formula, symmetry, theory, result
Fe3 V13, Amm2, ML-r2SCAN meta-GGA, ωp 4.7 eV
Hf1 Se3 Y4, Cmmm, ML-r2SCAN meta-GGA, ωp 2.8 eV
Bi3 S1 Te3 Ti4 Y6, P2, ML-r2SCAN meta-GGA, ωp 1.6 eV
Fe3 Sn4 V3, C2/m, ML-r2SCAN meta-GGA, ωp 2.0 eV
Ca2 Ni15 Zn2, R-3m, "ML-r2SCAN+rVV10, from the Fermi surface", average plasma frequency ωp 3.4 eV
Ge5 La1, C2/m, ML-r2SCAN meta-GGA, ωp 4.5 eV
Au1 Ca6 Cu2, P-31m, ML-r2SCAN meta-GGA, ωp 3.0 eV
C1 Si2 Y2 Zr2, I4/mmm, ML-r2SCAN meta-GGA, ωp 2.7 eV